# Approximate values from a learned model for possibly hypothetical materials (not simulated directly)

formula  symmetry  system  theory  remark  result
tetragonal TiAl(001) contact to monoclinic SrGeO$_{3}$(11-1)  -  -  ML-r2SCAN+rVV10 with HSE06 band edges  this method failed a lab check  electron barrier 0.5 eV
BiGaO$_{3}$  C2/c  neutral oxygen vacancy (V$_{O}$), O-rich regime  ML-r2SCAN  -  formation energy 4.0 eV
TiMnPtGe  I-4m2  -  ML-r2SCAN  -  formation energy -0.6 eV per atom
R-3m Ge4As2Te7(0001) on P-4m2 AlGaAs2(001) [zincblende (100)]  -  -  ML-r2SCAN+rVV10 with HSE06 band edges  -  valence offset (film less substrate) 0.1 eV
Sc3Cu4As2  P-62m  (11-21) surface  ML-RPBE  -  adsorption energy of H by RPBE -0.8 eV
cubic BaO(100)/tetragonal CuInS$_{2}$(110) heterostructure  -  -  ML-r2SCAN+rVV10 with HSE06 band edges  -  valence offset (film less substrate) -0.9 eV
MgSnAs$_{2}$  I-42d  substitutional rhodium impurity at the arsenic site (Rh$_{As}$), defect formation energy minimized over growth conditions  ML-r2SCAN+rVV10 with HSE06 band edges  further charges may be stable  formation energy with Fermi level in mid gap 2.8 eV
La$_{3}$Ga$_{3}$Al$_{2}$O$_{12}$  Ia-3d  -  ML-r2SCAN  -  electron effective mass 0.4 electron masses